Calculated results with some random noise added

monoclinic hafnium dioxide (space group P2_1/c), oxygen–hafnium divacancy
functional: approximate DFT-HSE06
remark: v_Hf–v_O(-4) may not be converged; v_Hf–v_O(-5) may not be converged; at or just beyond a band edge in HSE06
trap level E_t − E_v (-4/-5): 6.17 eV

diamond cubic Si (space group Fd-3m), C on Si's site next to interstitial Cl
functional: approximate DFT-HSE06
remark: the host may rearrange around C_Si–Cl_i(0)
trap depth E_c − E_t (0/-1): -0.27 eV

monoclinic ordered Hf0.5Zr0.5O2 (space group Pc), Y replacing Hf neighboring La replacing Hf, ordered mixed crystal
functional: approximate DFT-HSE06
binding energy of the complex (energy cost of separating the pair) for (La_Hf-Y_Hf)⁰ formed from La_Hf⁰ + Y_Hf⁰: 0.7 eV

monoclinic zirconium oxide (space group P2_1/c), Nb replacing Zr neighboring C replacing O
functional: approximate DFT-HSE06
binding energy of the complex (energy cost of separating the pair) for (C_O-Nb_Zr)⁻¹ formed from C_O⁻² + Nb_Zr⁺¹: 1.54 eV

4H-silicon carbide, O replacing C neighboring Ge replacing Si
functional: approximate DFT-HSE06
binding energy of the complex (energy cost of separating the pair) for neutral defects: 0.9 eV